# Neural-network predictions for real and hypothetical materials (not calculations)

We ran ML-r2SCAN + spin-orbit coupling on BaNa3Tl3Cl11 (R3, #146) and found that its CB spin splitting is 0.5 meV.

When Cs3Na5Cl8 (R-3m) is calculated with ML-r2SCAN+rVV10 shifted to the HSE06 gap, the direct absorption coefficient at 589 nm is 0.0 per μm.